ML-r2SCAN+rVV10 predicts that amorphous Si48La39Zr13 oxynitride with 60% N (remark: a learned potential made the glass) has a density of 4.9 g/cm³.
ML-r2SCAN+rVV10 gives amorphous germanium-antimony-selenium (30 at.% Ge, 24 at.% Sb and 46 at.% Se) (remark: a learned potential made the glass) a density of 5.1 g/cm³.
ML-r2SCAN+rVV10 gives a-Hf30.2Sr6.3Zr3.2O35N25.3 (remark: a learned potential made the glass) a density of 8.6 g/cm³.
ML-DFT-r2SCAN predicts that cobalt-strontium metallic glass (87 at.% Co and 13 at.% Sr) (remark: a learned potential made the glass) has a density of 7.2 g/cm³.
ML-r2SCAN+rVV10 predicts that a-Ti28.1Pb7.9O64 (remark: a learned potential made the glass) has a density of 5.2 g/cm³.
ML-DFT-r2SCAN predicts that amorphous zirconium-boron (56 at.% Zr and 44 at.% B) (remark: a learned potential made the glass) has a density of 6.0 g/cm³.
ML-r2SCAN+rVV10 predicts that amorphous La58Ti42 oxide (remark: a learned potential made the glass) has a density of 5.4 g/cm³.
ML-r2SCAN+rVV10 predicts that amorphous W52Ta37Ge11 oxide (remark: a learned potential made the glass) has a density of 5.8 g/cm³.
ML-r2SCAN+rVV10 gives amorphous Sb84Zr16 oxynitride with 68% N (remark: a learned potential made the glass) a density of 5.7 g/cm³.
ML-r2SCAN+rVV10 predicts that amorphous Si59Fe24Mo17 oxynitride with 46% N (remark: a learned potential made the glass) has a density of 3.8 g/cm³.
ML-r2SCAN+rVV10 gives a-La21.2Si20.4O29.8N28.6 (remark: a learned potential made the glass) a density of 5.0 g/cm³.
ML-r2SCAN+rVV10 gives amorphous Si48La36Al16 oxide (remark: a learned potential made the glass) a density of 4.1 g/cm³.
ML-r2SCAN+rVV10 gives amorphous Sn80Bi11Y9 oxide (remark: a learned potential made the glass) a density of 6.7 g/cm³.
ML-r2SCAN+rVV10 gives amorphous Si73Al16B7P4 oxide (remark: a learned potential made the glass) a density of 2.2 g/cm³.
ML-r2SCAN+rVV10 predicts that a-Hf24.4La9.6Si6O30N30 (remark: a learned potential made the glass) has a density of 8.1 g/cm³.
ML-r2SCAN+rVV10 predicts that a-Ca34.4Hf8.3Mg3.2O54.1 (remark: a learned potential made the glass) has a density of 4.2 g/cm³.